Predictions of a model fitted to DFT for possibly hypothetical materials.

SrLaNiRuO6 (space group Pc, no. 7) (300 K) was studied in ML-r2SCAN+U, where its isochoric heat capacity equals 2.74 MJ/(m³ K).

Within ML-GW (G₀W₀@r2SCAN), CaScO(BO3) (space group Pnma, no. 62) is found to have an estimated least direct gap with spin-orbit coupling of 7.34 eV.

Sr2Zn6GaSi (space group C2/m) was studied in ML-r2SCAN, where its lowest plasmon equals 12.1 eV.

Ba2TeSe5 (space group Cmcm) was studied in ML-r2SCAN+rVV10, where its Young's modulus equals 39.1 GPa.